These calculated values have been blurred a little, so none is exact

Q: What does approximate hybrid DFT (HSE06) give for a W atom occupying a Hf lattice site adjacent to the Zr vacancy in ordered Hf0.5Zr0.5O2 in No. 7 (an ordered alloy) (remark: v_Zr(0) can rearrange into a lower defect; the host may rearrange around v_Zr(0); v_Zr can rearrange into a lower defect; a level of W_Hf–v_Zr may be missing)?
A: The pair binding energy for neutral pair from neutral constituents (energy released on pairing) is 3.96 eV.

Q: What does approximate hybrid DFT (HSE06) give for a Ba atom occupying a Hf lattice site adjacent to a W atom occupying a Hf lattice site in monoclinic HfO2 in No. 14 (remark: the host may rearrange around Ba_Hf–W_Hf(+3); the host may rearrange around Ba_Hf(+1); a lower state of Ba_Hf(+1) may be missing)?
A: The pair binding energy for Fermi level at the host's own trapped hole's level (energy released on pairing) is -0.61 eV.

Q: What does approximate hybrid DFT (HSE06) give for a S atom occupying a N lattice site adjacent to the Al vacancy in wurtzite AlN (remark: S_N–v_Al can rearrange into a lower defect; v_Al can rearrange into a lower defect)?
A: The pair binding energy for neutral pair from neutral constituents (energy released on pairing) is 5.7 eV.

Q: What does approximate hybrid DFT (HSE06) give for a Si atom occupying an As lattice site adjacent to the As vacancy in ZB GaAs (remark: v_As can rearrange into a lower defect)?
A: The pair binding energy for Si_As[-] + V_As[-] -> (Si_As-V_As)[2-] (energy released on pairing) is -0.09 eV.

Task: estimate the approximate hybrid DFT (HSE06) result for a C atom occupying an O lattice site adjacent to the H interstitial in monoclinic ZrO2 in No. 14 (remark: C_O–H_i(+7) may not be converged; C_O(+6) may not be converged).
Answer: pair binding energy for C_O[6+] + H_i[+] -> (C_O-H_i)[7+] (energy released on pairing) -0.68 eV

Task: estimate the approximate hybrid DFT (HSE06) result for C on O's site next to Sn on Ga's site in beta-Ga2O3 in C2/m.
Answer: pair binding energy for C_O[0] + Sn_Ga[+] -> (C_O-Sn_Ga)[+] (energy released on pairing) 0.28 eV

Task: estimate the approximate hybrid DFT (HSE06) result for a vacancy of C next to a vacancy of C in 3C-SiC in F-43m.
Answer: pair binding energy for V_C[+] + V_C[2+] -> (V_C-V_C)[3+] (energy released on pairing) -0.33 eV

Q: What does approximate hybrid DFT (HSE06) give for a Mg atom occupying an Al lattice site adjacent to the Al vacancy in theta-Al2O3 (remark: Mg_Al–v_Al(+2) can rearrange into a lower defect; the host may rearrange around Mg_Al–v_Al(+2); Mg_Al–v_Al can rearrange into a lower defect; the host may rearrange around v_Al(+1))?
A: The pair binding energy for Mg_Al[+] + V_Al[+] -> (Mg_Al-V_Al)[2+] (energy released on pairing) is 0.76 eV.